Estimates for ideal, clean interfaces

Cmcm NiB(111) on Cmcm VB(010) by estimated r2SCAN+rVV10 → work of separation 4.78 J/m²
tetragonal ZnP2(001) on cubic Ar(100) by estimated r2SCAN+rVV10 → work of separation 0.14 J/m²
β-Mo2N(001) on hexagonal Y5Ge3(10-10) by estimated r2SCAN+rVV10 → work of separation 2.84 J/m²
cubic SrPd2(111) on trigonal GaAsO4(01-12) by estimated r2SCAN+rVV10 (remark: this method failed a lab check: work of separation) → work of separation 1.76 J/m²
hexagonal Ti2GaC(0001) on L12 NbRh3(100) by estimated r2SCAN+rVV10 → work of separation 5.7 J/m²
cuprite Cu2O(110) on orthorhombic LaYO3(001) by estimated r2SCAN+rVV10 → work of separation 1.76 J/m²
Cu3Au(111) on KBr(110) (rock salt structure) by estimated r2SCAN+rVV10 (remark: this method failed a lab check: a work of adhesion's change between two substrates) → work of separation 0.49 J/m²
oP10-CrB4(101) on trigonal BaMg2P2(0001) by estimated r2SCAN+rVV10 (remark: this method failed a lab check: work of separation) → work of separation 1.36 J/m²
cubic GaN(110) on trigonal PtS2(0001) by estimated r2SCAN+rVV10 → work of separation 0.48 J/m²
Fd-3m Si(110) on I4/mmm Ba2SnO4(001) by estimated r2SCAN+rVV10 → work of separation 1.12 J/m²
cubic PtAl(111) on rhombohedral Bi2Te3(0001) by estimated r2SCAN+rVV10 (remark: this method failed a lab check: work of separation) → work of separation 1.11 J/m²
Pnma SrHfO3(010) on C2/m Al2O3(100) by estimated r2SCAN+rVV10 → work of separation 2.12 J/m²
P42/mnm IrO2(110) on Fm-3m Ca(100) by estimated r2SCAN+rVV10 → work of separation 4.01 J/m²
rhombohedral Bi4Se3(0001) on hexagonal Re(0001) by estimated r2SCAN+rVV10 → work of separation 1.97 J/m²
tetragonal Sr2TiO4(001) on defect chalcopyrite ZnAl2Se4(100) by estimated r2SCAN+rVV10 → work of separation 0.3 J/m²
cubic Mo3Ge(111) on fcc Pd(111) by estimated r2SCAN+rVV10 → work of separation 4.64 J/m²
Cmcm YGe3(010) on I-42m Cu2CdSnS4(001) by estimated r2SCAN+rVV10 (remark: this method failed a lab check: work of separation) → work of separation 2.23 J/m²
cubic TmAu(110) on orthorhombic CaAg(001) by estimated r2SCAN+rVV10 → work of separation 1.71 J/m²
Fm-3m VN(100) on P4/nmm TaMoN(001) by estimated r2SCAN+rVV10 → work of separation 1.45 J/m²
cubic YSb(100) on cubic Xe(111) by estimated r2SCAN+rVV10 (remark: this method failed a lab check: work of separation) → work of separation 0.17 J/m²
rhombohedral Bi3Se4(0001) on cubic YbHg(111) by estimated r2SCAN+rVV10 → work of separation 2.36 J/m²
α-Pt2Si(101) on hexagonal PdTe(10-11) by estimated r2SCAN+rVV10 → work of separation 1.94 J/m²
C49 ZrSi2(001) on rhombohedral CdCN2(01-12) by estimated r2SCAN+rVV10 (remark: this method failed a lab check: work of separation) → work of separation 1.19 J/m²
interface between Ni(111) and rutile-type TiO2(110) by estimated r2SCAN+rVV10 (remark: this method failed a lab check: a work of adhesion's change between two substrates) → work of separation 1.49 J/m²